Estimates from a network trained on simulations for materials that may not exist.

ML-r²SCAN+rVV10 run on P6_3/mmc Be(0001) on top of Pbcn Mo2C(010) (remark: this method failed a lab check) finished: interface separation energy = 4.03 J m-2
ML-r2SCAN run on cubic AlCo2S4 (Fd-3m, cubic), (211) facet finished: γ_surf = 0.90 J m-2
ML-r2SCAN run on rhombohedral LuRb2OF4 (R3, rhombohedral) (remark: without LO-TO splitting) finished: highest phonon wavenumber at q = 0 (without LO–TO splitting) = 755 1/cm
ML-r²SCAN with HSE06 band edges run on AlGaSb2(110) contacted by V3Pt (remark: this method failed a lab check) finished: Schottky barrier height for electrons = 0.43 eV